Estimated by a model fitted to DFT

When interstitial Mn next to K occupying one Al site in zinc-blende AlAs is calculated with ML-estimated HSE06 (remark: shallow levels aren't counted), the location of ε(+1/0) above the valence band edge is 0.45 eV.
When the C_i-C_i pair in α-quartz GeO2 is calculated with surrogate HSE06 (remark: shallow levels aren't counted), the E(+1/0) − E_VBM is 3.17 eV.
We ran estimated HSE06 on a single As vacancy in the first coordination shell of As at a site normally held by Ga in zinc-blende GaAs (remark: shallow levels aren't counted) and found that its transition level for +1/0 relative to the VBM is 0.9 eV.
We ran ML-estimated HSE06 on tin in place of one zirconium atom next to strontium at a zirconium site in monoclinic ZrO2 (P21/c) (remark: shallow levels aren't counted) and found that its ε(-2/-4) above the valence band maximum is 4.57 eV.
When a complex of Lu on the Hf site and a missing O atom in HfO2 (Pca21) is calculated with ML-estimated HSE06 (remark: shallow levels aren't counted), the location of ε(+2/+1) above the valence band edge is 0.35 eV.
When Be on In's site next to F on O's site in bixbyite In2O3 is calculated with ML-predicted HSE06 (remark: shallow levels aren't counted), the thermodynamic charge transition level (+1/0) from the valence band is 0.75 eV.
We ran estimated HSE06 on the Mg vacancy and F substituting for O on neighbouring sites in MgO (Fm-3m) (remark: shallow levels aren't counted) and found that its 0/-1 ionization level above the VBM is 0.72 eV.
We ran ML-estimated HSE06 on the Al-on-W substitution and one H atom in an interstitial position on neighbouring sites in 2H-WSe2 (remark: shallow levels aren't counted) and found that its energy of the -1/-2 transition above the valence band top is 0.59 eV.